# ML estimates for materials that may not exist

C2/m TaSb2(001) on Fd-3m ZnAl2S4(100) was studied in ML-r²SCAN+rVV10 (remark: this method failed a lab check), where its work of separation (WoS) equals 1.70 J m-2.
Within ML-PBEsol, Ca5Ir2WCl (space group I4/mcm) is found to have a shear modulus of elasticity of 22.9 GPa.
P-6m2 MoP(10-10) on Pmc21 AlGaN2(100) [wurtzite (11-20)], fit 3 was studied in ML-r²SCAN+rVV10 with HSE06 band edges (remark: this method failed a lab check), where its Ec − EF at the interface equals 1.42 eV.
Rh2ScSi (311) (space group Fm-3m) was studied in ML-r2SCAN, where its surface energy σ equals 1.42 J m-2.
Within ML-r2SCAN, SnBa2O3 (space group Pnma) (calculated at 300 K) is found to have a lattice thermal conductivity κl in the absence of isotopic disorder of 1.92 W/(m·K).
Sb2Te2Se (space group P21/c) was studied in ML-r2SCAN, where its shear modulus of elasticity equals 8.8 GPa.
Hf migration by the vacancy mechanism in Hf3Co4Si4 (space group Immm) (path: the easiest) was studied in ML-r²SCAN on a learned potential's paths, where its migration energy ΔEm equals 3.21 eV.
Sc5Si4 (201) (space group Cmce) was studied in ML-r2SCAN, where its work function Φ equals 3.83 eV.